| Formula | Symmetry | System | Theory | Remark | Result |
|---|---|---|---|---|---|
| In0.3125Ga0.6875As0.25Sb0.75/AlAs0.0625Sb0.9375, coherently strained to (110)-oriented GaSb | - | - | ML-HSE06 + spin-orbit coupling | this method failed a lab check | electron barrier from the first layer into the second 0.8 eV |
| CuFe4O7 | P63/m | V_O× center, oxygen chemical potential at its upper limit | ML-r2SCAN+U | - | defect formation energy 3.0 eV |
| Zn2HfO4 | C2/m | Fe on Hf's site | ML-hybrid DFT (HSE06) | further charges may be stable | transition level above valence band (0/-1) 0.9 eV |
| Mn2N | Cmcm | - | ML-DFT (r2SCAN) | - | shear modulus 76 GPa |
| Ti3Ag/amorphous hafnium oxide gate stack | - | - | ML-DFT (r2SCAN) | a learned potential made the glass | unrelaxed work of separation 3.2 J/m² |
| tetragonal TaRu(110) with a hexagonal Sc5Si3(0001) overlayer | - | - | ML-r2SCAN+rVV10 | this method failed a lab check | work of separation 3.8 J/m² |
| dicalcium nitride/single-layer WSSe (S side down) junction | - | - | ML-r2SCAN+rVV10 with HSE06 band edges | this method failed a lab check | electron barrier 0.5 eV |
| Rh3Mo/amorphous alumina gate stack | - | - | ML-DFT (r2SCAN) | a learned potential made the glass | unrelaxed work of separation 1.5 J/m² |
| amorphous SiO2–HfO2 dielectric stack incorporating a layer of Ba–Ho–O with cation fractions of 75% Ba and 25% Ho | - | - | ML-DFT (r2SCAN) | a learned potential made the glass; this method failed a lab check; the HfO2 is largely crystalline | threshold shift -1.15 V |
| amorphous Ti0.8Hf0.2O2/single-layer molybdenum ditelluride stack | - | - | ML-r2SCAN with hybrid band edges | a learned potential made the glass; this method failed a lab check | electron barrier 0.1 eV |
| WS7F48 | Im-3m | - | ML-r2SCAN and HSE06 | - | static permittivity 3.6 |
| SrGaBS4 | C2 | - | ML-DFT (r2SCAN) | - | mean electron mass 0.8 electron masses |